Rough figures, taken from calculations and perturbed at random

## monoclinic HfO2 [P21/c], La on Hf's site next to W on Hf's site
approximate HSE06 results
remark: some electrons of La_Hf–W_Hf(-4) may be the host's own; some electrons of W_Hf(-3) may be the host's own
binding energy of the pair in charge state -4: 0.02 eV